1. NaInSn3Se2S6 (No. 164): ML-r2SCAN and r2SCAN+rVV10 electronic dielectric constant 6.6
2. HfZn3TeSeO7 (C2): ML-r2SCAN meta-GGA optical dielectric constant calculated with r2SCAN 4.5